# Surrogate-model predictions for known or invented materials (not calculations)

ZrO2-terminated BaZrO3 (001) (cubic perovskite type)–Ta (110) interface
functional: ML-r²SCAN+rVV10
remark: this method failed a lab check
ideal work of separation (W_sep): 1.84 J/m^2

amorphous Si25As6S69
functional: an ML model of a learned potential
mass density (ρ): 1.80 g/cm3

Cd3Gd6HgS10Te3 (#82)
functional: ML-r²SCAN+rVV10
G: 24.0 GPa

P63/mmc Er(10-10) on P-3m1 HfS2(0001)
functional: ML-r²SCAN+rVV10 with HSE06 band edges
remark: this method failed a lab check; 4f levels left out
electron Schottky barrier: 0.24 eV

single-layer α-In2Se3 (tetrahedral In down) contacted by CoSi2 (111)
functional: ML-r²SCAN+rVV10 with HSE06 band edges
remark: this method failed a lab check
electron Schottky barrier: 0.76 eV

Zr2Ga on O-terminated diamond(001)
functional: ML-r²SCAN with HSE06 band edges
remark: this method failed a lab check
electron Schottky barrier: 3.10 eV

amorphous Ge20In13Te38Se29
functional: ML-r²SCAN with HSE06's shift
remark: a learned potential made the glass; this method failed a lab check
predicted optical band gap E_g from the Tauc plot: 0.83 eV

C6H16Br6N4O4Re(001) slab (#2)
functional: ML-r2SCAN
ionization potential: 5.66 eV

amorphous Y53La28Ta19 oxide
functional: ML-r²SCAN+rVV10
remark: a learned potential made the glass
mass density (ρ): 6.19 g/cm3

BCo3Y (#99)
functional: ML-r2SCAN
intraband plasma energy at the r2SCAN level: 2.67 eV

CdN2W(10-11) slab (#194)
functional: ML-r2SCAN
electron work function: 4.50 eV

AgZr5(10-11) slab (#155)
functional: ML-r2SCAN
E_surf: 1.76 J/m^2

amorphous 56.8BaO–23.5Al2O3–19.8ZrO2 (mol%)
functional: ML-r²SCAN+rVV10
remark: a learned potential made the glass
formation energy: -3.29 eV per atom

Mg2TiIr9PdO7 (F222)
functional: ML-r2SCAN
E_f: -1.07 eV per atom

Os(0001) on MgSiN2(100) (β-NaFeO2 structure)
functional: ML-r²SCAN+rVV10 with HSE06 band edges
electron Schottky barrier: 3.30 eV

BeSnP2 (I-42d), Al on Be's site
functional: an ML model of the study of a defect (r²SCAN, against HSE06's band edges)
remark: further charges may be stable
defect formation energy E_f (E_F at midgap, most favorable chemical potentials): 0.16 eV